Surrogate-model predictions

ML-estimated HSE06 gives the Al_Hf-Hf_i pair in monoclinic HfO2 a binding energy of the pair in charge state +3 of 2.4 eV.